We used a machine-learned model to estimate what the named method would give for every value below; these are not calculations or measurements. Some random noise has been added.

Going by surrogate HSE06, the neutral binding energy (referenced to the two isolated neutral defects, positive if pairing is favoured) for S on the O sublattice and interstitial Sc on neighbouring sites in GeO2 (P42/mnm) should be about 0.4 eV.
In the case of interstitial vanadium immediately neighbouring a single Zr interstitial in germanium, the defect-pair binding energy (all species neutral, positive for attraction) from surrogate HSE06 is 1.6 eV.
For a defect pair in Hf0.5Zr0.5O2 in hafnia's polar orthorhombic form, with Hf and Zr in alternate (001) planes with Zn on the Zr sublattice next to H occupying one O site, the surrogate HSE06 binding energy (neutral pair relative to its separate neutral parts, positive if bound) is 1.6 eV.
According to surrogate r2SCAN+rVV10, the impurity-modified work of separation for Cu(111) on TaN(11-20) (ε-TaN structure) with 7.7 atoms/nm² of S where the two meet (remark: this method has passed no lab check, and failed one on pairs that react) equals 0.4 J/m2.
The entry for a vacancy with three Se on neighbouring lattice sites in germanium after capturing the Au interstitial records the surrogate HSE06 trap binding energy (last interstitial only, all species neutral, positive if trapped) as 2.8 eV.
Next is the CuAu(101)/anti-CdI2-type Nb2C(01-11) stack with 11.3 atoms/nm² of Si between the layers (remark: not checked against measurements), where surrogate r2SCAN puts the relaxed adhesion energy (work per area to split the interface, minimized over which surface keeps the impurity) at 1.8 J/m².
With surrogate HSE06, the pair binding energy (energy of the isolated neutral defects minus that of the neutral pair) for the first-neighbour pair formed by Fe occupying one Al site and the Al monovacancy in θ-Al2O3 is about 1.8 eV.
For S on a host lattice site at the VPd3 (relaxed from COD 2311010)/SiGe(001) interface (remark: an idealized interface), the bulk-to-interface transfer energy (dopant energy at the best interface site minus that in the semiconductor) at the surrogate r2SCAN level of theory is -2.0 eV.
